Surrogate-model predictions

crystal; method; work of separation (WoS) [J/m^2]
P63/mcm Hf5Si3(10-10) on P63/mmc Ti(10-11); surrogate r²SCAN+rVV10; 4.07